A fitted model's guesses

Task: estimate the ML-r²SCAN result for the TaMn<sub>2</sub>B<sub>6</sub>(10-10) surface (space group P6/mmm, #191).
Answer: surface energy 2.64 J/m2